Machine-learning estimates, not calculations

At the ML-estimated r2SCAN+rVV10 level, P63mc GaN(0001)B on P63/mmc WS2(0001) shows a work of interfacial separation of 0.49 J m⁻².